Surrogate-model predictions

crystal & functional & remark & work of separation [J/m²] \\
\hline
I4/mmm NbPd$_{3}$(112)/I-42d copper indium diselenide (101) interface & ML-r2SCAN+rVV10 & this method failed a lab check: work of separation & 1.87 \\
Cu3Au(111) on TiC(110) (rock salt structure) & ML-r2SCAN+rVV10 & this method has passed no lab check, and failed one on pairs that react & 3.63 \\
I-43m Pd$_{16}$S$_{7}$(110)/P-4m2 CdZnTe$_{2}$(100) [zincblende (110)] interface & ML-r2SCAN+rVV10 & this method failed a lab check: work of separation & 1.47 \\
P2$_{1}$3 rhodium silicide (100)/Fm-3m iridium(100) interface & ML-r2SCAN+rVV10 & - & 4.51 \\
Pm-3m PdCu3(110) on Imma BaAg2(121) & ML-r2SCAN+rVV10 & - & 2.29 \\
Pm-3m Cu$_{3}$Au(110)/P6/mmm YCu$_{5}$(10-10) interface & ML-r2SCAN+rVV10 & - & 3.03 \\
P6/mmm tantalum diboride (10-12)/Pm-3m LiTl(100) interface & ML-r2SCAN+rVV10 & - & 2.29 \\
P4/mmm CoPt(001) on Pnnm RuAs2(101) & ML-r2SCAN+rVV10 & this method failed a lab check: work of separation & 3.3 \\
P3121 Te(10-10) on P21/c As2Se3(010) & ML-r2SCAN+rVV10 & - & 0.32 \\
P-62m TaN(10-11) on Pm-3m TbMg(110) & ML-r2SCAN+rVV10 & - & 2.74 \\
I4/mcm ditantalum boride (001)/Pnnm iron diphosphide (101) interface & ML-r2SCAN+rVV10 & this method failed a lab check: work of separation & 5.48 \\
I4$_{1}$/a hafnium germanate (001)/I4/mmm Ba$_{2}$HfS$_{4}$(001) interface & ML-r2SCAN+rVV10 & - & 0.83 \\
cobalt(0001) bonded to titanium carbide (001) & ML-r2SCAN+rVV10 & this method has passed no lab check, and failed one on pairs that react & 3.28 \\
R-3m BaGeF6(11-20) on I4/mmm CaO2(001) & ML-r2SCAN+rVV10 & - & 0.51 \\
R-3c indium fluoride (01-12)/R-3m Ba$_{3}$As$_{2}$O$_{8}$(0001) interface & ML-r2SCAN+rVV10 & - & 0.37 \\
I-4 Zr$_{3}$Te(100)/Pm-3m BaMoO$_{3}$(100) interface & ML-r2SCAN+rVV10 & - & 3.04 \\
P-3m1 Sb$_{2}$Te(0001)/Fm-3m cesium zirconium chloride (100) interface & ML-r2SCAN+rVV10 & this method failed a lab check: work of separation & 0.12 \\
magnesium(0001) bonded to beryllium aluminate (101) & ML-r2SCAN+rVV10 & this method failed a lab check: a work of adhesion's change between two substrates & 1.25 \\
I-42m Cu$_{2}$HgSiTe$_{4}$(001)/Fd-3m zinc gallate (100) interface & ML-r2SCAN+rVV10 & - & 0.96 \\
P213 PdGa(100) on P63/mmc Zr3Al3C5(0001) & ML-r2SCAN+rVV10 & - & 2.45 \\
Fd-3m germanium(110)/I4mm BST50(100) [perovskite (110)] interface & ML-r2SCAN+rVV10 & - & 1.23 \\
Pbcn ditungsten carbide (010)/P6$_{3}$/mmc cobalt(10-11) interface & ML-r2SCAN+rVV10 & - & 4.65 \\
Ca(001) on ZrO2(100) (polar orthorhombic hafnia structure) & ML-r2SCAN+rVV10 & this method failed a lab check: a work of adhesion's change between two substrates & 1.51 \\
Fm-3m magnesium sulfide (100)/Aea2 Si$_{2}$CN$_{4}$(100) interface & ML-r2SCAN+rVV10 & - & 0.69 \\
P6/mmm LaGa2(10-12) on Pmn21 WTe2(001) & ML-r2SCAN+rVV10 & - & 0.96 \\
P6$_{3}$/mmc tungsten diboride (0001)/P6/mmm niobium diboride (10-11) interface & ML-r2SCAN+rVV10 & - & 5.06 \\
P6$_{3}$/mmc molybdenum diselenide (0001)/Pm-3m potassium magnesium hydride (100) interface & ML-r2SCAN+rVV10 & - & 0.21 \\
P63/mmc Cr2AlC(0001) on Pna21 BeSiN2(100) & ML-r2SCAN+rVV10 & this method failed a lab check: work of separation & 3.91 \\
Pt$_{3}$Sn(111) bonded to calcium tungstate (112) & ML-r2SCAN+rVV10 & this method failed a lab check: a work of adhesion's change between two substrates & 0.66 \\
P-3m1 CaCd$_{2}$Sb$_{2}$(0001)/F-43m indium antimonide (111)A interface & ML-r2SCAN+rVV10 & - & 0.76 \\
I4$_{1}$/amd lutetium phosphate (100)/Fm-3m thorium dioxide (111) interface & ML-r2SCAN+rVV10 & - & 0.96 \\
molybdenum(110) bonded to Zr-terminated strontium zirconate (101) & ML-r2SCAN+rVV10 & this method failed a lab check: a work of adhesion's change between two substrates & 1.73 \\